# Learned estimates of DFT results for real and hypothetical materials (not first-principles results)

With ML-DFT (r2SCAN), we obtain for tetragonal YMg4 [I4/m] a bare intraband plasma frequency ħω_p of 4.20 eV.
Calculations on monoclinic Sc2Si [Cm] with ML-DFT (r2SCAN) yield a bare intraband plasma frequency ħω_p of 1.54 eV.